A fitted model's guesses (not simulated directly).

GaAs/In0.0625Al0.8125Ga0.125As0.1875P0.8125 heterojunction, pseudomorphic on GaAs(110)
functional: ML-HSE06+SOC
remark: this method failed a lab check
hole barrier from GaAs into In0.0625Al0.8125Ga0.125As0.1875P0.8125: 0.74 eV

Mg3BiAs2P [P6_3/mmc, hexagonal], (10-12) surface plane, from the bulk band edges
functional: ML-HSE06
IP: 4.49 eV

Pd15CuAl16Se8S24 [P1]
functional: ML-r²SCANh
predicted band gap: 0.35 eV

Sr6PtAu2 [P21/c], (10-2) surface
functional: ML-r2SCAN
surface energy γ: 0.45 J/m2

BaSrCdAsP [Cmc2_1, orthorhombic]
functional: ML-r²SCAN+rVV10
E_f: -1.16 eV atom⁻¹

MgPd3O7 [Cm, monoclinic], Va(O)
functional: ML-r²SCAN with HSE06 band edges
remark: further charges may be stable
(+/0) CTL above the VBM: 1.13 eV

NbC(100)–single-layer MoTe2 interface
functional: ML-r²SCAN+rVV10
W_ad (unrelaxed): 0.74 J/m2

La3AsS2 [P-3m1, trigonal]
functional: ML-HSE06
predicted band gap: 0.00 eV

Ti6BHf3 [P2_1/m, monoclinic], (100) surface plane
functional: an ML model of the study of adsorption in HSE06 (starting from r²SCAN's structures)
hybrid-DFT (HSE06) adsorption energy for *H: -1.22 eV

Sc2TiO5 [Pnma, orthorhombic]
functional: ML-r2SCAN
mean linear CTE at 300 K: 7.7 ppm/°C

Y2ScSbO7 [Imma, orthorhombic]
functional: ML-r2SCAN
low-frequency dielectric constant: 21.7

AgCd2InS4 [Pmn21], Cd on In's site, in the growth that favours it most
functional: ML-r²SCAN with HSE06 band edges
remark: further charges may be stable
formation energy (E_F = E_g/2): 0.57 eV

GdBiTi2O7 [P2_1/c, monoclinic]
functional: ML-r²SCAN+U
m_h*: 3.8 m_0

monolayer InSe on ZrSiSe
functional: ML-r²SCAN+rVV10
W_ad (unrelaxed): 0.28 J/m2

LaIr4Si [Cmmm]
functional: ML-r2SCAN
ρ(300 K): 35.5 μΩ·cm

TbB3O6 [Pm, monoclinic]
functional: ML-r2SCAN
E_f: -2.95 eV atom⁻¹

Y3AmBi2Au2O12 [P-1]
functional: ML-r2SCAN
m_e*: 10.3 m_0

VZn3 contact on diamond(111)
functional: ML-r²SCAN with HSE06 band edges
remark: this method failed a lab check
Schottky barrier height for electrons: 4.12 eV

non-crystalline Lu0.69Al0.31OxNy (N/(N+O) = 0.43)
functional: ML-r²SCAN+rVV10
remark: a learned potential made the glass
mass density ρ_m: 7.97 g/cm³

Au(Zr) alloy at 700 K
functional: ML-r2SCAN
Gibbs free energy of grain boundary segregation: -0.19 eV

amorphous Zr60In22Al18 oxide
functional: ML-r²SCAN+rVV10
remark: a learned potential made the glass
Young's modulus: 134 GPa

Y2Mn4Zn4Fe8Co9 [I4/mmm, tetragonal]
functional: ML-r2SCAN
predicted band gap: 0.00 eV

AgAl2PSe2 [I-4m2, tetragonal], H(i), in the growth that favours it most
functional: ML-r²SCAN+rVV10 with HSE06 band edges
remark: further charges may be stable
formation energy (E_F = E_g/2): 1.73 eV

Be2InAlO5 [Cmc2_1, orthorhombic], at 300 K
functional: ML-r2SCAN
lattice thermal conductivity without isotope scattering: 12.0 W/(m K)

ZrTiNb2As2O14 [P1]
functional: ML-HSE06
predicted band gap: 3.97 eV

P2Se7 [P2_1/c, monoclinic]
functional: ML-HSE06
electronic contribution to the dielectric constant: 6.34

Na2GeO3 [P212121]
functional: ML-r²SCAN+rVV10
shear modulus μ: 30.2 GPa

Ga2Hf3O8 [Cmce, orthorhombic]
functional: ML-r2SCAN
shear modulus μ: 71 GPa

LiClO3 [Pnma], (013) surface
functional: ML-r2SCAN
IP: 7.50 eV

ZrSe3 [P2_1/m, monoclinic], As(Se)
functional: ML-r²SCAN+rVV10 with HSE06 band edges
remark: further charges may be stable
(+/0) CTL above the VBM: 0.11 eV

non-crystalline Ge17Se35Te48
functional: ML-r²SCAN with HSE06's shift
remark: a learned potential made the glass; this method failed a lab check
predicted Tauc bandgap E_g: 0.90 eV

Nb3SeCl7 [P3m1, trigonal]
functional: ML-HSE06
predicted band gap: 1.61 eV